In place of calculations or measurements, all entries below give a machine-learned model's estimate of what the named method would yield. Some random noise has been added.

ML-predicted r2SCAN+rVV10 predicts the relaxed separation work (lower of the values for leaving the impurity on the film or on the substrate) for W(110) on Nb2C(0001) (anti-CdI2 structure) with O at 3/4 monolayer coverage trapped beneath the film (remark: this method has passed no lab check, and failed one on pairs that react) to be 2.26 J/m².
Note on rock salt-type TiC(110) coated with Re(0001), with 7.6 F atoms per square nanometre at the boundary (remark: not checked against measurements): relaxed film-substrate work of separation with ML-predicted r2SCAN is 1.3 J/m².
Our ML-predicted r2SCAN+rVV10 estimate of the relaxed adhesion energy (work per area to split the interface, minimized over which surface keeps the impurity) for NiAl(110) in contact with B-ended aluminium diboride-type YB2(0001) across an interface containing F at a coverage of 0.38 ML (remark: this method has passed no lab check, and failed one on pairs that react) is 2.1 J/m2.
Checked the ML-predicted r2SCAN relaxed adhesion energy (work per area to split the interface, minimized over which surface keeps the impurity) for Mg(0001) deposited over 4.0 atoms/nm² of B on Ti-ended Ti2AlN(0001) (211 MAX structure) (remark: not checked against measurements) and got about 2.7 J/m².
The ML-predicted r2SCAN data give the impurity-modified work of separation for the Au(111)/rutile-type SnO2(110) stack with O impurities at 5.8e14 cm⁻² between the layers (remark: not checked against measurements) as 0.8 J/m².
The work of separation after relaxation that ML-predicted r2SCAN assigns to Ir(111) in contact with Ta2O5(110) (B-type pentoxide structure) across an interface containing 8.2 atoms of O per square nanometre (remark: not checked against measurements) is about 0.28 J/m2.
Checked the ML-predicted r2SCAN relaxed separation work (lower of the values for leaving the impurity on the film or on the substrate) for HfO2(001) (tetragonal zirconia structure) coated with Ta(110), with 11.8 atoms of Mg per square nanometre at the boundary (remark: not checked against measurements) and got 0.99 J/m².
Q: What is the ML-predicted r2SCAN relaxed work of separation (cost per unit area of detaching the film, with the impurity on the more favourable face) for Pd(111) on rutile-type RuO2(100) with B at a coverage of 1 ML where the two meet (remark: not checked against measurements)? A: about 2.4 J/m².
Modelling N-ended ε-Fe2N-type Ta2N(-12-11) coated with Ni(111), with S at a coverage of 2/3 ML at the boundary (remark: not checked against measurements) with ML-predicted r2SCAN, one finds that the relaxed separation energy per unit area is 2.1 J/m².
The ML-predicted r2SCAN+rVV10 number for the relaxed film-substrate work of separation of the interface between Mo(110) and CoSi(110) (FeSi structure) containing 8.6 Cl atoms per square nanometre (remark: this method has passed no lab check, and failed one on pairs that react) is 0.4 J/m2.
For the interface between CoAl(110) and Mo-ended Mo3Si(001) (A15 structure) containing H at 4.2 atoms per nm² (remark: not checked against measurements), the relaxed adhesion energy (work per area to split the interface, minimized over which surface keeps the impurity) at the ML-predicted r2SCAN level of theory is 2.61 J/m2.
The table lists the ML-predicted r2SCAN relaxed adhesion energy (work per area to split the interface, minimized over which surface keeps the impurity) for Cu(001) on N-ended tungsten carbide-type TaN(0001) with B at an areal density of 5.8 nm^-2 trapped beneath the film (remark: not checked against measurements) as about 1.45 J/m².
Based on ML-predicted r2SCAN, the impurity-modified work of separation for Pd(111) on SnO2(110) (rutile structure) with C at a dose of 1.1e15 cm^-2 where the two meet (remark: not checked against measurements) is estimated at about 1.35 J/m2.
In this work, the work of separation (relaxed separated slabs minus the joined interface, per unit area, with the impurity on its preferred side) for an interface holding 11.7 atoms of N per square nanometre between Cu(111) and B-ended MgB2(10-14) (aluminium diboride structure) (remark: this method has passed no lab check, and failed one on pairs that react) at the ML-predicted r2SCAN+rVV10 level is 1.0 J/m2.
